According to ML-r2SCAN+rVV10, Al6Sb2As3P (Cmc21) has an estimated bandgap of 1.51 eV.

At the ML-r2SCAN level, hexagonal Ni-Ag-Pt-Au compound NiAg2PtAu4 (P-6m2) shows an estimated bandgap of 0.00 eV.